Read every value below as a machine-learned estimate of what the stated method would give, not as a calculation or measurement. Some random noise has been added.

Using surrogate r2SCAN meta-GGA, we find that the work of separation after relaxation for an overlayer of Ni (111) on β-gallia-type Al2O3 (100) with 0.60 ML of C at the buried interface (remark: not checked against measurements) is about 0.3 J/m^2.
Surrogate r2SCAN+rVV10 work of separation for the Pd (111)-on-MoC (10-10) interface carrying Cl at a coverage of 0.58 ML (remark: this method has passed no lab check, and failed one on pairs that react): about 1.0 J/m^2.
The surrogate r2SCAN+rVV10 work of separation (relaxed, with the impurity staying on whichever surface gives the lower energy) for a layer of Ba (110) on a substrate of MoC (10-10) with 7.5 atoms of N per square nanometre sandwiched between them (remark: this method has passed no lab check, and failed one on pairs that react) is 2.1 J/m^2.
Turning to Pb-terminated PbTiO3 (100) covered first with O at an areal density of 8.4 nm^-2 and then with Re (0001) (remark: not checked against measurements), the surrogate r2SCAN meta-GGA film-substrate work of separation (including relaxation, with the impurity remaining on the surface where it is more stable) amounts to 0.0 J/m^2.
Note that the surrogate r2SCAN+rVV10 relaxed interfacial work of separation for an overlayer of Ru (0001) on MgO (110) with 7.2e14 F atoms per square centimetre at the buried interface (remark: this method failed a lab check: a work of adhesion's change between two substrates) is 2.4 J/m^2.
Surrogate r2SCAN+rVV10 puts the relaxed work of separation (impurity left on the energetically preferred surface) for Ir (111) on SrF2 (110) with Cl impurities at 1.2e15 cm⁻² between them (remark: this method failed a lab check: a work of adhesion's change between two substrates) at 0.4 J/m^2.
With exchange and correlation described by surrogate r2SCAN meta-GGA, the relaxed work of separation for the Cd (0001)/zinc blende-type SiC (110) interface with 1.9 atoms of F per square nanometre (remark: not checked against measurements) is 1.2 J/m^2.
With the surrogate r2SCAN+rVV10 functional, the relaxed work of separation for Nb (110) bonded to LiF (110) with 7.5 C atoms per square nanometre in between (remark: this method failed a lab check: a work of adhesion's change between two substrates) works out to 0.6 J/m^2.
For Au (111) on NaF (001) with a sheet density of 1.2e15 H atoms per cm² where the two meet (remark: not checked against measurements), the interfacial work of separation expected from surrogate r2SCAN meta-GGA is 0.1 J/m^2.
In the case of In (101) on VB (111) with B at 1.33 monolayer coverage between them (remark: this method has passed no lab check, and failed one on pairs that react), the relaxed separation work from surrogate r2SCAN+rVV10 is 1.4 J/m^2.
The predicted relaxed work of separation (impurity left on the energetically preferred surface) for Cr (110) on TaN-terminated ε-TaN-type TaN (11-21) with F at a coverage of 0.17 ML between them (remark: this method has passed no lab check, and failed one on pairs that react), using surrogate r2SCAN+rVV10, is 2.4 J/m^2.
In surrogate r2SCAN meta-GGA, the relaxed work of separation associated with Ru (0001) on tungsten carbide-type TaN (10-10) with Cl at 2/3 monolayer coverage trapped beneath the film (remark: not checked against measurements) is 0.5 J/m^2.
The relaxed work of adhesion obtained with surrogate r2SCAN+rVV10 for an overlayer of Mo (110) on tetragonal zirconia-type ZrO2 (101) with 5.9e14 atoms/cm² of N at the buried interface (remark: this method failed a lab check: a work of adhesion's change between two substrates) is 1.36 J/m^2.
Checked the surrogate r2SCAN meta-GGA interfacial work of separation for SrO (001) coated with Ru (0001), with 7.6 H atoms per square nanometre at the boundary (remark: not checked against measurements) and got about 0.35 J/m^2.
Based on surrogate r2SCAN+rVV10, the interfacial work of separation for the Re (0001)/baddeleyite-type ZrO2 (-111) boundary decorated with 4.5 C atoms per square nanometre (remark: this method failed a lab check: a work of adhesion's change between two substrates) is estimated at 1.0 J/m^2.
The surrogate r2SCAN meta-GGA data give the work of adhesion (energy per area to part the interface into relaxed surfaces, leaving the impurity where the energy is lower) for W (110)/TiC (110) with H at an areal density of 13.9 nm^-2 between film and substrate (remark: not checked against measurements) as about 2.61 J/m^2.
